Estimated by a model fitted to DFT

[estimated r²SCAN+rVV10] Pm-3m AuZn(100) on P-3m1 ZrS2(0001) (remark: this method failed a lab check: work of separation): work of separation = 1.1 J/m²
[estimated r²SCAN+rVV10] MnAl(201)/monoclinic MoO2(100) interface: work of separation = 2.1 J/m²